1. KN [P21/c], at 300 K: ML-r2SCAN heat-capacity-weighted phonon–phonon linewidth in per cent of frequency 4.62
2. Cs2Si2S5 [C2/c, monoclinic], at T = 300 K: ML-r2SCAN+rVV10 heat-capacity-weighted phonon–phonon linewidth in per cent of frequency 3.99
3. V2NiTiO6 [R3, rhombohedral], at T = 300 K: ML-r2SCAN+U heat-capacity-weighted phonon–phonon linewidth in per cent of frequency 1.66
4. C11H14BCoF4 [Cc, monoclinic], at T = 300 K: ML-r2SCAN+rVV10 heat-capacity-weighted phonon–phonon linewidth in per cent of frequency 5.83
5. Sr3Ca3TiSe8 [R-3m, rhombohedral], at T = 300 K: ML-r2SCAN+rVV10 heat-capacity-weighted phonon–phonon linewidth in per cent of frequency 1.51
6. Sc3AuSnS7 [P63, hexagonal], at T = 300 K: ML-r2SCAN heat-capacity-weighted phonon–phonon linewidth in per cent of frequency 2.71
7. MnTi2PtO6 [P212121], at 300 K: ML-r2SCAN+U heat-capacity-weighted phonon–phonon linewidth in per cent of frequency 2.76
8. Li3CaTcGeO8 [I41/a, tetragonal], at T = 300 K: ML-r2SCAN heat-capacity-weighted phonon–phonon linewidth in per cent of frequency 3.55
9. PbNi(SeO3)2 [Pnma], at 300 K: ML-r2SCAN+U heat-capacity-weighted phonon–phonon linewidth in per cent of frequency 4.34
10. Y2Mg2S5 [C2/m, monoclinic], at T = 300 K: ML-r2SCAN heat-capacity-weighted phonon–phonon linewidth in per cent of frequency 3.39
11. Se7S [C2/c, monoclinic], at T = 300 K: ML-r2SCAN+rVV10 heat-capacity-weighted phonon–phonon linewidth in per cent of frequency 3.26
12. CaTi4O9 [P4/n, tetragonal], at T = 300 K: ML-r2SCAN heat-capacity-weighted phonon–phonon linewidth in per cent of frequency 1.76
13. Lu2OS2 [Pnma], at 300 K: ML-r2SCAN heat-capacity-weighted phonon–phonon linewidth in per cent of frequency 1.61
14. BaSbClO6 [C2/c, monoclinic], at T = 300 K: ML-r2SCAN heat-capacity-weighted phonon–phonon linewidth in per cent of frequency 2.17
15. Y4Cu2S7 [C2/m, monoclinic], at T = 300 K: ML-r2SCAN heat-capacity-weighted phonon–phonon linewidth in per cent of frequency 4.33
16. TlScSe2 [R-3m], at 300 K: ML-r2SCAN+rVV10 heat-capacity-weighted phonon–phonon linewidth in per cent of frequency 3.85
17. LaGa3N4 [Cm, monoclinic], at T = 300 K: ML-r2SCAN heat-capacity-weighted phonon–phonon linewidth in per cent of frequency 1.42
18. CeMgB3O7 [Cmme, orthorhombic], at T = 300 K: ML-r2SCAN heat-capacity-weighted phonon–phonon linewidth in per cent of frequency 1.13
19. BiLiO3 [P21/c, monoclinic], at T = 300 K: ML-r2SCAN heat-capacity-weighted phonon–phonon linewidth in per cent of frequency 3.64
20. TlSnBr3 [Pnma, orthorhombic], at T = 300 K: ML-r2SCAN+rVV10 heat-capacity-weighted phonon–phonon linewidth in per cent of frequency 7.90
21. Mg5O(OH)8 [P21/c, monoclinic], at T = 300 K: ML-r2SCAN+rVV10 heat-capacity-weighted phonon–phonon linewidth in per cent of frequency 3.18
22. Ba6BiAs2P [P21/c, monoclinic], at T = 300 K: ML-r2SCAN+rVV10 heat-capacity-weighted phonon–phonon linewidth in per cent of frequency 3.46
23. ordered Sn0.5Si0.5As0.5P0.5 [Cc, monoclinic], at T = 300 K: ML-r2SCAN heat-capacity-weighted phonon–phonon linewidth in per cent of frequency 0.47
24. CaLa2PtO6 [P21/c, monoclinic], at T = 300 K: ML-r2SCAN heat-capacity-weighted phonon–phonon linewidth in per cent of frequency 2.62
25. Sr2CeOsO6 [P21/c, monoclinic], at T = 300 K: ML-r2SCAN heat-capacity-weighted phonon–phonon linewidth in per cent of frequency 2.86
26. Li2CdSnSeS3 [Cm], at 300 K: ML-r2SCAN heat-capacity-weighted phonon–phonon linewidth in per cent of frequency 1.45
27. Y2RbAuO4 [P-6m2], at 300 K: ML-r2SCAN heat-capacity-weighted phonon–phonon linewidth in per cent of frequency 1.71
28. SrMnP2O7 [P21/c], at 300 K: ML-r2SCAN+U heat-capacity-weighted phonon–phonon linewidth in per cent of frequency 2.44
29. Sn2ZnGeSe3Te [Cm], at 300 K: ML-r2SCAN heat-capacity-weighted phonon–phonon linewidth in per cent of frequency 3.67
30. Sr2ZnSbN [P21/m, monoclinic], at T = 300 K: ML-r2SCAN heat-capacity-weighted phonon–phonon linewidth in per cent of frequency 1.89
31. AlMo4P3O18 [Pnma, orthorhombic], at T = 300 K: ML-r2SCAN+U heat-capacity-weighted phonon–phonon linewidth in per cent of frequency 1.87
32. ordered PbHf0.25Ti0.75O3 [I4mm, tetragonal], at T = 300 K: ML-r2SCAN heat-capacity-weighted phonon–phonon linewidth in per cent of frequency 5.27